Estimates from a network trained on simulations for known or invented materials (not simulated directly):

ML-r²SCAN run on ordered Ba0.4Ca0.6AlSi (P-6m2) finished: incompressibility = 56 GPa